These calculated values have been blurred a little, so none is exact

approximate r2SCAN gives O-site F with an adjacent O vacancy, q = +3 in polar orthorhombic HfO2 (remark: The guest and the vacancy have formal charges of one sign, so they may repel, and be kept together only by the definition) a migration barrier (along [0 0 1]) of 0.64 eV.